ML estimates for materials that may not exist (not first-principles results):

crystal; symmetry; functional; interband ε_2 at 1.25 eV
lanthanum palladium boride LaPd₃B; I4mm, #107; ML-r²SCAN; 27
Sr2Ni3Si2; C2/m; ML-r²SCAN; 18
Ag₃Au₃Ba₄Si₆Sr₂; Imm2, #44; ML-r²SCAN; 16
La-Cd-Bi compound La₄Cd₃Bi₈; I4̄2m, #121; ML-r2SCAN+rVV10; 12
cesium manganese nitride CsMn₂N₂; I4/mmm, #139; ML-r²SCAN; 4.8
Sb₂SiTi₆; P6̄2m, #189; ML-r²SCAN; 41
Si6Zr2P; Fm-3m; ML-r²SCAN; 26
Y-Ru-Ga compound Y₅Ru₆Ga; Immm, #71; ML-r²SCAN; 20
AsP₂Y₃; P3̄m1, #164; ML-r²SCAN; 9
Ti-Pd-Ag-Sn compound TiPdAgSn; F4̄3m, #216; ML-r²SCAN; 23
CuAu4; C2/m; ML-r²SCAN; 2.4
Ca4CrIn5; P4/mmm; ML-r²SCAN; 22
Ca2HfP3; Cm; ML-r²SCAN; 8
Mg-Zr-Sc-Ga compound Mg₉Zr₂Sc₄Ga₃; Imm2, #44; ML-r²SCAN; 33
yttrium iridium nitride Y₃Ir₃N₄; P4/mbm, #127; ML-r²SCAN; 17
MgRh2Si; Cmcm; ML-r²SCAN; 21
ScZr6In; P4/mmm; ML-r²SCAN; 40
Al₉Cd₉Ga₅Ti₃Y₄; C2/m, #12; ML-r²SCAN; 36
Bi₂Pd₄ScTe₄; P6₃mc, #186; ML-r2SCAN+rVV10; 24
cerium platinum germanide CePtGe; Pnma, #62; ML-r²SCAN; 23
Mg-In-Al compound Mg₃In₂Al₂; C2/m, #12; ML-r²SCAN; 51
rubidium tin indium nitride RbSn₂InN; P4/mmm, #123; ML-r²SCAN; 17
Co-Ir-Al compound CoIr₃Al₆; P3m1, #156; ML-r²SCAN; 23
Ca3YGa8Fe8N4; Fmmm; ML-r²SCAN; 24
Au₅Si₂Ti; Pmm2, #25; ML-r²SCAN; 35
Zr-Pt-Au-Ga compound ZrPtAuGa; F4̄3m, #216; ML-r²SCAN; 33
Pr2RuNi; Cmcm; ML-r²SCAN; 40
tantalum iridium selenide Ta₆IrSe₂; P6̄2m, #189; ML-r²SCAN; 37
V2Ni9Pt; P4/mmm; ML-r²SCAN; 70
Au3InSi2; I4/mmm; ML-r²SCAN; 35
AlCuGa₂NdY₂; I2₁2₁2₁, #24; ML-r²SCAN; 29
Rh7Ni; Fm-3m; ML-r²SCAN; 50